Surrogate-model predictions

GaN (10-10) [P63mc] covered by Fe2O3 (10-11) [R-3c]
functional: ML-estimated r2SCAN+rVV10
work of separation: 1.81 J/m²

RbAu (110) [Pm-3m] covered by InSe (0001) [R3m]
functional: ML-estimated r2SCAN+rVV10
work of separation: 0.3 J/m²

Al3Sc(111) on LaScO3(001) (orthorhombic perovskite structure)
functional: ML-estimated r2SCAN+rVV10
remark: this method failed a lab check: a work of adhesion's change between two substrates
work of separation: 1.37 J/m²

SnSe (100) [Pnma] covered by RuO2 (100) [P42/mnm]
functional: ML-estimated r2SCAN+rVV10
remark: this method failed a lab check: work of separation
work of separation: 0.93 J/m²

Co2MnGa (100) [Fm-3m] covered by NbC (100) [Fm-3m]
functional: ML-estimated r2SCAN+rVV10
work of separation: 3.32 J/m²

In4Te3 (010) [Pnnm] covered by CuInTe2 (001) [I-42d]
functional: ML-estimated r2SCAN+rVV10
work of separation: 0.6 J/m²

V6C5 (0001) [P3112] covered by Pd4S (100) [P-421c]
functional: ML-estimated r2SCAN+rVV10
work of separation: 4.52 J/m²

Fm-3m PtIn2(111) on P63/mmc ZrNi3(0001)
functional: ML-estimated r2SCAN+rVV10
work of separation: 2.55 J/m²

I-43m Pd16S7(110) on P4/nmm LaCuOSe(100)
functional: ML-estimated r2SCAN+rVV10
remark: this method failed a lab check: work of separation
work of separation: 1.57 J/m²

SrSn (010) [Cmcm] covered by Nb (110) [Im-3m]
functional: ML-estimated r2SCAN+rVV10
work of separation: 1.54 J/m²

TiAl (110) [P4/mmm] covered by CuAl2 (110) [I4/mcm]
functional: ML-estimated r2SCAN+rVV10
work of separation: 2.82 J/m²

PrAlO3 (11-20) [R-3c] covered by Cs2TeCl6 (110) [Fm-3m]
functional: ML-estimated r2SCAN+rVV10
work of separation: 0.77 J/m²

KN3 (112) [I4/mcm] covered by Co2Si (101) [Pnma]
functional: ML-estimated r2SCAN+rVV10
remark: this method failed a lab check: work of separation
work of separation: 0.83 J/m²

NiSb (0001) [P63/mmc] covered by Sn (110) [I41/amd]
functional: ML-estimated r2SCAN+rVV10
work of separation: 2.63 J/m²

Mo-terminated cubic perovskite-type SrMoO3 (001) with a La (111) overlayer
functional: ML-estimated r2SCAN+rVV10
remark: this method has passed no lab check, and failed one on pairs that react
work of separation: 2.63 J/m²

Mo (111) [Im-3m] covered by YbIn (111) [Pm-3m]
functional: ML-estimated r2SCAN+rVV10
work of separation: 2.96 J/m²

Ni3Si (110) [Pm-3m] covered by Ac (111) [Fm-3m]
functional: ML-estimated r2SCAN+rVV10
work of separation: 3.8 J/m²

W (110) [Im-3m] covered by Nb3B2 (111) [P4/mbm]
functional: ML-estimated r2SCAN+rVV10
work of separation: 5.37 J/m²

Pnnm Zr2Se(010) on P4/mmm FePt(101)
functional: ML-estimated r2SCAN+rVV10
work of separation: 3.42 J/m²

Pm-3m Ti3AlC(111) on P63/mmc Tl(0001)
functional: ML-estimated r2SCAN+rVV10
work of separation: 1.98 J/m²

P-3m1 PtSe2(0001) on I41/amd MoB(001)
functional: ML-estimated r2SCAN+rVV10
work of separation: 1.36 J/m²

Pm-3m ScPt3(100) on R-3 Pd20Te7(11-20)
functional: ML-estimated r2SCAN+rVV10
work of separation: 3.16 J/m²

ScGe (111) [Cmcm] covered by Hf2Si (101) [I4/mcm]
functional: ML-estimated r2SCAN+rVV10
work of separation: 3.44 J/m²

NaHoS2 (10-14) [R-3m] covered by Bi2Al4O9 (001) [Pbam]
functional: ML-estimated r2SCAN+rVV10
work of separation: 0.59 J/m²

TiS3 (001) [P21/m] covered by TlAgTe (001) [Pnma]
functional: ML-estimated r2SCAN+rVV10
work of separation: 0.28 J/m²

Sr-terminated orthorhombic perovskite-type SrHfO3 (101) with a Sn (100) overlayer
functional: ML-estimated r2SCAN+rVV10
remark: this method failed a lab check: a work of adhesion's change between two substrates
work of separation: 0.78 J/m²

RuO2 (110) [P42/mnm] covered by PdGe (101) [Pnma]
functional: ML-estimated r2SCAN+rVV10
work of separation: 2.01 J/m²

Ca2ZnN2 (001) [I4/mmm] covered by SrGa4 (101) [I4/mmm]
functional: ML-estimated r2SCAN+rVV10
remark: this method failed a lab check: work of separation
work of separation: 1.2 J/m²

TlSbTe2 (0001) [R-3m] covered by Fe (110) [Im-3m]
functional: ML-estimated r2SCAN+rVV10
remark: this method failed a lab check: work of separation
work of separation: 0.72 J/m²

Mo5Si3 (100) [I4/mcm] covered by C (0001) [P63/mmc]
functional: ML-estimated r2SCAN+rVV10
work of separation: 0.75 J/m²

TiSi (001) [Pnma] covered by Co (10-11) [P63/mmc]
functional: ML-estimated r2SCAN+rVV10
work of separation: 3.66 J/m²

I41/a BaWO4(001) on Pm-3m BaSnO3(110)
functional: ML-estimated r2SCAN+rVV10
work of separation: 0.95 J/m²